Crystal & Symmetry & Method & Lowest bare plasma energy over all polarisations [eV] \\
\hline
Sn$_4$CuIrSr$_2$ & Amm2 & ML-r²SCAN & 3.35 \\